Estimated by a model fitted to DFT

## K₂Pt (111)/LaBr₃ (101̄0) stack
ML-r²SCAN+rVV10 results
work of separation: 0.35 J/m²